Learned estimates of DFT results:

Formula  Symmetry  Functional  Phonon-limited resistivity at 300 K [μΩ cm]
monoclinic Co3Fe6Mn2Ti12V  C2/m, monoclinic  ML-DFT (r2SCAN)  17.1
Ca4La2MgZr2Pd4  P63/mmc  ML-DFT (r2SCAN)  115
rhombohedral B4Pd6Sr8Y3  R-3m, rhombohedral  ML-DFT-PBEsol  58
rhombohedral Cr2OSn4  R3m, rhombohedral  ML-DFT (r2SCAN)  50
monoclinic Ag12Au7Mg16Ni  C2/m, monoclinic  ML-DFT (r2SCAN)  6.2
monoclinic N4Sm5Y  P2/c, monoclinic  ML-DFT (r2SCAN)  51
tetragonal BaCu4Gd6Sn16  I4/mcm, tetragonal  ML-DFT-PBEsol  62
monoclinic Fe4Ge3Mn  Pm, monoclinic  ML-DFT (r2SCAN)  56
hexagonal Al9Cu2Ni6Si  P6/mmm, hexagonal  ML-DFT-PBEsol  8.2
Y2ZnS  Cmcm  ML-DFT (r2SCAN)  62
orthorhombic AsNZr3  Cmcm, orthorhombic  ML-DFT (r2SCAN)  48
Hg5Si3  P63/mcm  ML-DFT (r2SCAN)  52